# Machine-learning estimates (not first-principles results)

- BiAsSe₄ (space group No. 15): ML-r²SCAN+rVV10 electron effective mass m* 0.4 m0
- Mg2AuMn3 (space group Fmmm), neutral Mn vacancy, Mn-rich: ML-r2SCAN E_f 0.9 eV
- NaLi11P4 (space group P1), (-111) surface: ML-r²SCAN+rVV10 surface formation energy 0.7 J m-2
- Ta₅As₄/AlGaN₂(0001): ML-r²SCAN with HSE06 band edges (remark: this method failed a lab check) Ec − EF at the interface 1.4 eV
- NASICON-type BaZr₄(PO₄)₆, K_Ba center: ML-HSE06 (remark: further charges may be stable) acceptor ionization energy (0/−1) 0.7 eV
- Ag₀.₀₇Ge₀.₀₆S₀.₈₇ glass: ML-r²SCAN+rVV10 (remark: a learned potential made the glass) Young's modulus (Y) 15 GPa
- Ca₃Sc₂Ga₄SiO₁₄ (space group No. 62): ML-r2SCAN effective mass (holes) 7 m0
- ScRe3B4Os (space group Pccm): ML-r2SCAN bulk modulus 312 GPa
- amorphous Si63B20Al17 oxide: ML-r²SCAN+rVV10 (remark: a learned potential made the glass) Young's modulus (Y) 61 GPa
- W₀.₅₅P₀.₄₅ glass: ML-r2SCAN (remark: a learned potential made the glass) energy of formation ΔEf 0.0 eV/atom
- AlGaSb (Al fraction 0.25)/Zn₀.₁₈₇₅Cd₀.₈₁₂₅S₀.₄₃₇₅Te₀.₅₆₂₅, coherently strained to (110)-oriented InAs: ML-HSE06+SOC (remark: this method failed a lab check) barrier height for holes going from Al₀.₂₅Ga₀.₇₅Sb to Zn₀.₁₈₇₅Cd₀.₈₁₂₅S₀.₄₃₇₅Te₀.₅₆₂₅ 1.0 eV
- TiNi₇ (space group No. 123): ML-r2SCAN ΔHf -0.2 eV/atom
- Rb₂Hg₂MnBr₈ (space group No. 12): ML-r²SCAN+rVV10 electron effective mass m* 0.5 m0
- As(0001) contact to single-layer TiS₃: ML-r²SCAN+rVV10 unrelaxed W_sep 0.3 J m-2
- ZnPdF₆(0001)/Y₂BiO₂(101) interface, coincidence cell 4: ML-r²SCAN+rVV10 (remark: this method failed a lab check) work of separation 3.8 J m-2
- Ba₃Si₃As₄ (space group No. 220): ML-r²SCAN, quasi-harmonic to first order mean linear thermal expansion coefficient at 300 K from r2SCAN 14 10⁻⁶/K
- Y₃Si₄Mn₂ (space group No. 12): ML-r2SCAN estimated VBM–CBM gap 0.0 eV
- GaAsP (P fraction 0.5625)/Si, coherently strained to (001)-oriented Si₀.₃₇₅Ge₀.₆₂₅: ML-HSE06+SOC (remark: this method failed a lab check) barrier height for electrons going from GaAs₀.₄₃₇₅P₀.₅₆₂₅ to Si -0.8 eV
- CaAg/AlGaN₂(0001): ML-r2SCAN interfacial energy per unit area (γ_int) 0.9 J m-2
- (110)-oriented Ni₂Pd₂Au surface (space group No. 123): ML-r2SCAN vacuum work function 4.9 eV
- K2Na2CdP2 (space group Ibam): ML-r2SCAN lattice contribution to the thermal conductivity at 300 K (directional average, single isotope per element, r2SCAN + BTE) 1.2 W m⁻¹ K⁻¹
- (111)-oriented CaCu₄P₃ surface (space group No. 123): an ML model of the study of adsorption in HSE06 (starting from r²SCAN+rVV10's structures) E_ads of CO (HSE06) -0.7 eV
- RbTmS₂(101̄4) with a NiSb(0001) overlayer, coincidence cell 2: ML-r²SCAN+rVV10 with HSE06 band edges (remark: this method failed a lab check; 4f levels left out) Ec − EF at the interface 0.9 eV
- Ge₀.₂₇Sb₀.₀₅Se₀.₂₆S₀.₄₂ glass: ML-HSE06 (remark: a learned potential made the glass) estimated band gap Eg excluding band-tail states 2.7 eV